These calculated values have been blurred a little, so none is exact

Crystal & Space group & Case & Theory & Remark & Result \\
\hline
wurtzite GaN & - & Si on Ga's site next to a vacancy of N & approximate HSE06 & - & complex binding energy, Si_Ga(+1) + v_N(0) → Si_Ga–v_N(+1) -0.56 eV \\
monoclinic ZrO2 & P21/c & C_O-Y_Zr pair & approximate HSE06 & C_O–Y_Zr(+5) may not be converged; C_O(+6) may not be converged & pair binding energy (C_O(+6) + Y_Zr(-1) → C_O–Y_Zr(+5)) 0.86 eV \\